Caption: AlInAs2 (F-43m, #216) unit cell. ML-estimated C_11: 105 GPa.
Subject: Na0.95Sr0.05 ML-estimated elastic constant C11
Hi, the value is 8.7 gigapascals.